Machine-learning estimates for materials that may not exist (not calculations):

We ran ML-r2SCAN+rVV10 on Sr2AlBiSb [P2_1/m, monoclinic] and found that its daylight through a 10 nm film is 44 %.

When AlAs0.125Sb0.875/InP on GaSb(001) is calculated with ML-HSE06 + SOC, the estimated second layer's gap is 0.9 eV.

When Tc3Mo2 [P4/nmm, tetragonal] is calculated with ML-r2SCAN meta-GGA, the cohesive energy is 6.0 eV/atom.

We ran ML-r2SCAN+U+rVV10 on KBiMnCl6 [P-31c, trigonal] and found that its hole mass (in the ab plane) is 16 m_e.

When Sr2Ag3ZnSi4 [P-4m2, tetragonal] is calculated with ML-r2SCAN meta-GGA, the lowest plasmon is 13 eV.

We ran ML-r2SCAN shifted to the HSE06 gap + SOC on Cs4Rb2LiMn2Ga3Bi6 [P-1] and found that its onset of direct absorption at 10 per μm is 1.4 eV.

When Ba3ScAs3 [Cmce] is calculated with ML-r2SCAN+rVV10 shifted to the HSE06 gap, the estimated onset above band gap is 0.13 eV.

When Sr2Hf4AlBiS15 [Pm, monoclinic] is calculated with ML-r2SCAN + SOC, the conduction spin splitting is 6 meV.